These calculated values have been blurred a little, so none is exact

Q: What does approximate HSE06 hybrid DFT give for a K–Mg defect pair (K_i–Mg_Si) in low quartz (SiO2) (remark: the host may rearrange around K_i(-1))?
A: The binding energy of the complex (isolated defects minus complex) for EF at the CBM is 0.25 eV.

Q: What does approximate HSE06 hybrid DFT give for an O vacancy (VO) in hafnon (HfSiO4)?
A: The transition level (0/2+) below Ec is 4.28 eV.

Task: estimate the approximate HSE06 hybrid DFT result for a Nb–La defect pair (NbHf–LaHf) in monoclinic HfO2 (P2_1/c).
Answer: double donor level (+/2+) above Ev -0.3 eV

Task: estimate the approximate HSE06 hybrid DFT result for a S–Be defect pair (SN–BeAl) in wurtzite AlN (P6_3mc).
Answer: binding energy of the complex (isolated defects minus complex) for (Be_Al–S_N)⁰ formed from Be_Al⁻ + S_N⁺ 1.49 eV

Q: What does approximate HSE06 hybrid DFT give for F on O's site next to Mg on Al's site in rhombohedral LaAlO3 (R-3c)?
A: The donor level (0/+) above Ev is 0.22 eV.

Q: What does approximate HSE06 hybrid DFT give for a Mg–Al defect pair (MgSi–AlSi) in β-Si3N4 (P6_3/m)?
A: The double acceptor level (2−/−) above Ev is 1.84 eV.

Task: estimate the approximate HSE06 hybrid DFT result for Ge migration by the vacancy mechanism in TiO2 (I41/amd) (anatase, on Ti's site, paired with a vacancy of Ti, charge -4) (remark: The r2SCAN search in 96 sites also met a path whose top is at only about 2.0 eV).
Answer: migration barrier in the (1 0 -1) plane 2.49 eV

Task: estimate the approximate HSE06 hybrid DFT result for a Ti–N defect pair (TiMo–NS) in 2H-MoS2 (P6_3/mmc).
Answer: double acceptor level (2−/−) above Ev 0.74 eV

Q: What does approximate HSE06 hybrid DFT give for a vacancy–Al defect pair (VLa–AlLa) in hexagonal La2O3 (P-3m1) (remark: the host may rearrange around Al_La–v_La(-1); Al_La–v_La can rearrange into a lower defect)?
A: The transition level (3−/−) above Ev is 1.58 eV.

Q: What does approximate HSE06 hybrid DFT give for Ge on Ga's site next to a vacancy of Ga in β-Ga2O3 (C2/m)?
A: The transition level (2−/0) below Ec is 2.12 eV.

Task: estimate the approximate HSE06 hybrid DFT result for a F–C defect pair (F_i–C_i) in 4H-SiC (remark: the host may rearrange around C_i–F_i(+3)).
Answer: binding energy of the complex (isolated defects minus complex) for (C_i–F_i)³⁺ formed from C_i²⁺ + F_i⁺ 1.56 eV

Task: estimate the approximate HSE06 hybrid DFT result for a P–P defect pair (PSi–PSi) in orthorhombic Si2N2O (Cmc2_1) (remark: some electrons of P_Si–P_Si(-4) may be the host's own; P_Si–P_Si(-4) may not be converged).
Answer: transition level (4−/2−) above Ev 6.01 eV

Q: What does approximate HSE06 hybrid DFT give for a N–As defect pair (NC–AsC) in diamond (C)?
A: The binding energy of the complex (isolated defects minus complex) for (As_C–N_C)⁰ formed from As_C⁺ + N_C⁻ is 2.6 eV.

Q: What does approximate HSE06 hybrid DFT give for a Hf–Ca defect pair (HfAl–CaAl) in α-Al2O3 (R-3c)?
A: The double donor level (+/2+) above Ev is 0.63 eV.

Task: estimate the approximate HSE06 hybrid DFT result for a vacancy–C defect pair (VGa–CGa) in wurtzite GaN.
Answer: binding energy of the complex (isolated defects minus complex) for EF at the VBM 1.07 eV

Q: What does approximate HSE06 hybrid DFT give for a Zn–Sb defect pair (ZnSi–SbSi) in diamond cubic Si?
A: The binding energy of the complex (isolated defects minus complex) for neutral pair from neutral constituents is 1.81 eV.

Q: What does approximate HSE06 hybrid DFT give for a vacancy–Sc defect pair (VO–ScHf) in monoclinic ordered Hf0.5Zr0.5O2 (Pc) (ordered alloy structure)?
A: The binding energy of the complex (isolated defects minus complex) for (Sc_Hf–V_O)³⁻ formed from Sc_Hf⁻ + V_O²⁻ is -0.52 eV.

Task: estimate the approximate HSE06 hybrid DFT result for Li on Zn's site next to interstitial H in wurtzite ZnO (P63mc) (remark: Li_Zn probably holds its hole too weakly here).
Answer: binding energy of the complex (isolated defects minus complex) for (Li_Zn–H_i)⁰ formed from Li_Zn⁻ + H_i⁺ 0.81 eV

Q: What does approximate HSE06 hybrid DFT give for a vacancy–Mg defect pair (VN–MgB) in hexagonal BN?
A: The binding energy of the complex (isolated defects minus complex) for (Mg_B–V_N)⁻ formed from Mg_B⁻ + V_N⁰ is 2.88 eV.

Q: What does approximate HSE06 hybrid DFT give for a vacancy–vacancy defect pair (VW–VS) in tungstenite (WS2) (P6_3/mmc)?
A: The binding energy of the complex (isolated defects minus complex) for neutral pair from neutral constituents is 2.08 eV.

Task: estimate the approximate HSE06 hybrid DFT result for a La–La defect pair (LaZr–LaZr) in monoclinic ZrO2 (remark: the host may rearrange around La_Zr–La_Zr(0)).
Answer: binding energy of the complex (isolated defects minus complex) for (La_Zr–La_Zr)⁰ formed from La_Zr⁰ + La_Zr⁰ 0.48 eV

Q: What does approximate r2SCAN meta-GGA give for migration of the S_N–V_N pair in cubic ZrN (Fm-3m) (rock-salt)?
A: The three-dimensional migration energy is 4.12 eV.

Task: estimate the approximate HSE06 hybrid DFT result for a vacancy–As defect pair (VSi–AsSi) in zinc-blende Si0.5Ge0.5 (ordered alloy structure) (remark: As_Si–v_Si(-1) can rearrange into a lower defect).
Answer: binding energy of the complex (isolated defects minus complex) for (As_Si–V_Si)⁻ formed from As_Si⁺ + V_Si²⁻ 0.93 eV

Task: estimate the approximate HSE06 hybrid DFT result for interstitial W (W_i) diffusion in cubic Al5Y3O12 (Ia-3d) (garnet, q = +2, unpaired electrons: 2).
Answer: three-dimensional migration energy 1.14 eV